Values estimated by a neural network for possibly hypothetical materials.

## SnNiHf2Si (space group Cmcm)
ML-r²SCAN results
volume: 17.8 Å³/atom

## BiGa3O6 (space group I4_1/amd)
ML-HSE06 results
volume: 12.3 Å³/atom

## HgZrN2 (space group Pna21)
ML-HSE06 results
volume: 16.5 Å³/atom

## In2CuBaGe (space group I4mm)
ML-r²SCAN results
volume: 24.6 Å³/atom

## NiNa6Ge2 (space group P-3m1)
ML-r²SCAN results
volume: 23.7 Å³/atom

## PtPdRhSc (space group Pmmm)
ML-r²SCAN results
volume: 15.4 Å³/atom

## MgCr3Ge3Rh3C (space group R3)
ML-r²SCAN results
volume: 13.7 Å³/atom

## Hf3Si2 (space group P6_3/mmc)
ML-r²SCAN results
volume: 18.2 Å³/atom

## HfS5 (space group Pmc2_1)
ML-vdW-DF3-opt2 results
volume: 22.5 Å³/atom

## AlZn2Sr8 (space group C2/m)
ML-r²SCAN results
volume: 40.3 Å³/atom

## In2MnHg4Te8 (space group I-4m2)
ML-r²SCAN+rVV10 results
volume: 34.5 Å³/atom

## VMnCl6 (space group P-1)
ML-r²SCAN+U+rVV10 results
volume: 22.9 Å³/atom

## CoSnO4 (space group C2/m)
ML-HSE06 results
volume: 11.4 Å³/atom

## Y3ONPo2 (space group Pnma)
ML-r²SCAN results
volume: 24.5 Å³/atom

## AlSiAg3Au2 (space group Pc)
ML-r²SCAN results
volume: 17.1 Å³/atom

## TlMnSiO5 (space group P-1)
ML-r²SCAN+U results
volume: 12.5 Å³/atom

## In2Ce (space group Pm)
ML-r²SCAN+rVV10 results
volume: 27.7 Å³/atom

## Nb5S2 (space group I4/mmm)
ML-r²SCAN+rVV10 results
volume: 17.5 Å³/atom

## Ca2HCl2F (space group P4_2/nmc)
ML-r²SCAN+rVV10 results
volume: 17.4 Å³/atom

## Fe6NiPdN2 (space group P4/mmm)
ML-r²SCAN results
volume: 11.1 Å³/atom

## InGaBaLiNaO2As2 (space group P2/m)
ML-r²SCAN results
volume: 19.7 Å³/atom

## LaGd7Mg4Ni4O24 (space group C2/m)
ML-r²SCAN results
volume: 11.0 Å³/atom

## SnCr4S8 (space group R-3m)
ML-r²SCAN results
volume: 20.4 Å³/atom

## C11H18N2O2 (space group P-1)
ML-r²SCAN+rVV10 results
volume: 8.02 Å³/atom

## NbTc2Ge (space group Fm-3m)
ML-r²SCAN+rVV10 results
volume: 14.7 Å³/atom

## ScPt2Ge6 (space group Immm)
ML-r²SCAN results
volume: 18.2 Å³/atom

## SrGe2S5 (space group I-42d)
ML-r²SCAN results
volume: 25.1 Å³/atom

## Mg2La3Te4P6 (space group P-1)
ML-r²SCAN+rVV10 results
volume: 26.2 Å³/atom

## SnSrF4 (space group I4/mcm)
ML-r²SCAN results
volume: 16.1 Å³/atom

## ZnBi2O4 (space group C2/m)
ML-r²SCAN results
volume: 15.1 Å³/atom

## Rb3Sr2PuO6 (space group C2/m)
ML-r²SCAN+U results
volume: 18.6 Å³/atom

## RuZrF8 (space group C2/c)
ML-r²SCAN+rVV10 results
volume: 12.6 Å³/atom